These calculated values have been blurred a little, so none is exact

Cl hopping between interstitial positions in ordered zinc-blende In₀.₅Ga₀.₅As in P4̄m2, no. 115 (q = +1) was studied in approximate r2SCAN, where its migration barrier (within the (0 0 1) plane) equals 1.42 eV. Within approximate HSE06, the O–Hf complex (Oᵢ–Hf(La)) in hexagonal La₂O₃ is found to have a binding energy (positive if they attract) (Hf_La(+1) + O_i(+1) → Hf_La–O_i(+2)) of 0.14 eV. The Sn–Fe complex (SnGa–FeGa) in GaN was studied in approximate HSE06, where its binding energy (positive if they attract) (between neutral defects) equals 1.38 eV. Within approximate r2SCAN, F hopping between interstitial positions in hexagonal BN in P6₃/mmc, no. 194 (q = -1) is found to have a migration barrier (within the (0 0 1) plane) of 0.86 eV. Within approximate HSE06, the S–Ga complex (SN–GaAl) in AlN is found to have a binding energy (positive if they attract) (Ga_Al(0) + S_N(+1) → Ga_Al–S_N(+1)) of 0.15 eV. The Re–Cl complex (ReW–ClSe) in 2H-Se₂W was studied in approximate HSE06, where its transition level above valence band (+1/0) equals 0.65 eV. Within approximate HSE06, the H–Mg complex (Hᵢ–Mg(Zr)) in monoclinic O₂Zr is found to have a binding energy (positive if they attract) (Fermi level at mid-gap) of 0.96 eV. The vacancy–Sn complex (VIn–SnGa) in GaInO₄Zn in P2/m, no. 10 (atomically ordered alloy) was studied in approximate HSE06 (remark: the host may rearrange around Sn_Ga–v_In(+1); Sn_Ga–v_In(-1) can rearrange into a lower defect; Sn_Ga–v_In can rearrange into a lower defect), where its transition level above valence band (+1/-1) equals 0.97 eV.